Predictions of a model fitted to DFT (not calculations):

ML-r2SCAN predicts that NiZnAl4 (P2/c) has a heat of formation of -0.21 eV/atom.
ML-r2SCAN predicts that V₂HfPdS₆ (Cm, monoclinic) has a heat of formation of -1.18 eV/atom.
ML-r2SCAN gives V10Ga6N (P-31m) a heat of formation of -0.45 eV/atom.
ML-r2SCAN+U gives FeTlSc₂Ca₄O₁₀ (Pmn2₁, orthorhombic) a heat of formation of -2.90 eV/atom.